Output of a DFT surrogate for real and hypothetical materials

ML-r2SCAN run on NaHF2 (space group I4/mcm) finished: electron effective mass = 0.56 m_0
ML-r²SCAN+rVV10 run on V(SeO4)F3 (space group Pbcn) finished: electron effective mass = 4.4 m_0
ML-r2SCAN run on AuAlSe2 (space group C2) finished: electron effective mass = 0.38 m_0
ML-r²SCAN, without spin-orbit coupling, over all directions run on MgNiO2 (space group I41/amd) finished: electron effective mass = 2.69 m_0
ML-r²SCAN+rVV10 run on RbSnPO4 (space group P21/m) finished: electron effective mass = 1.03 m_0
ML-r2SCAN run on CsK2IrH6 (space group Fm-3m) finished: electron effective mass = 0.65 m_0
ML-r2SCAN run on C8H7BrO2Ru (space group P-1) finished: electron effective mass = 5.8 m_0
ML-r2SCAN run on Sr3MgO4 (space group Cmmm) finished: electron effective mass = 0.51 m_0